Values estimated by a neural network for known or invented materials:

[ML-HSE06] triclinic F8H10Ge2I3NO2 (space group P-1): predicted electronic band gap = 3.57 eV